Predictions of a model fitted to DFT.

crystal & space group & case & theory & remark & result \\
\hline
MnLu3As3Te & I-43m & - & ML-r²SCAN & - & ΔEf -1.30 eV per atom \\
PtTe2 on SiGe(110) & - & - & ML-r²SCAN & - & interfacial energy 0.52 J/m² \\
Sc6ZrTi & P4/mmm & - & ML-r²SCAN & - & plasma energy 2.08 eV \\
TbNaO2 & Pnma & - & ML-r²SCAN & - & static dielectric constant 13.8 \\
C5H9NOS & P21/c & - & ML-r²SCAN+rVV10 & - & average electron effective mass 3.9 m_e \\
Ba6Sb2Pb3WO15 & P3m1 & - & ML-r²SCAN & - & ΔEf -2.30 eV per atom \\
magnesium sulphite & Pnma & - & ML-r²SCAN+U and PBEsol+U & - & static dielectric constant 7.9 \\
β-Mn-type Al2Mo3C & - & aluminum–molybdenum anti-site defect pair, charge: 0 & ML-r²SCAN & - & close anti-site pair energy 1.19 eV \\
WSi2N4 monolayer/RuO2 (110) & - & - & ML-r²SCAN+rVV10 & - & work per unit area to rigidly separate the interface 0.41 J/m² \\
(10-10) Ni4LaCaGe2 surface & P-6m2 & - & ML-BEEF-vdW, on RPBE's structures & - & energy of adsorption Ead of nitrogen at the BEEF-vdW level -1.04 eV \\
KTa0.75Sb0.25O3/KTaO3 on SrZrO3(001) & - & - & an ML model of a dielectric-dependent hybrid + spin-orbit coupling & this method failed a lab check & barrier height for holes going from KTa0.75Sb0.25O3 to KTaO3 -0.16 eV \\
Cd3BeTe4 & I-42m & - & ML-r²SCAN & - & static dielectric constant 10.5 \\
(001) Ca2GeS4 surface & P21/m & from the bulk band edges & ML-HSE & - & ionisation energy 5.01 eV \\
Ti3CaSb4 & Fmmm & - & ML-r²SCAN & - & shear modulus μ 40.3 GPa \\
Ti3ScP4 & P2/c & - & ML-r²SCAN & - & predicted band-gap energy 0.00 eV \\
Pb3Ag/a-SiO2 & - & - & ML-r²SCAN & a learned potential made the glass & unrelaxed Wad 0.04 J/m² \\
La4TiVFe3O13 & Pnma & - & ML-r²SCAN+U & - & bulk modulus K 161 GPa \\
Sr in Ru at 650 K & - & - & ML-r²SCAN & - & grain-boundary segregation free energy ΔG_seg -1.67 eV \\
junction between β-Al1.5Ga0.5O3 and β-Ga2O3 grown on β-Al1.25Ga0.75O3(001) & - & - & an ML model of a dielectric-dependent hybrid + spin-orbit coupling & this method failed a lab check & barrier height for electrons going from β-Al1.5Ga0.5O3 to β-Ga2O3 -1.43 eV \\
BiOCl monolayer/Ir (110) & - & - & ML-r²SCAN+rVV10 & - & work per unit area to rigidly separate the interface 0.78 J/m² \\
BaMn4Sb12 & Im-3 & (310) surface & ML-r²SCAN & - & E_vac − EF 4.25 eV \\
Ti2ZrPb3O9 & Pmm2 & Sr_Pb, at the chemical potential limit most favorable to the defect & ML-r²SCAN with HSE06 band edges & further charges may be stable & defect formation energy at mid-gap 0.15 eV \\
(010) Fe5Pd2Ba surface & Immm & - & an ML model of the study of adsorption in HSE06 (starting from r²SCAN's structures) & - & Cl adsorption energy (HSE06) -2.18 eV \\
CdSe/Hg0.3125Cd0.25Mg0.4375S0.75Se0.25 on InP(001) & - & - & ML-HSE06 + spin-orbit coupling & this method failed a lab check & barrier height for electrons going from CdSe to Hg0.3125Cd0.25Mg0.4375S0.75Se0.25 0.17 eV \\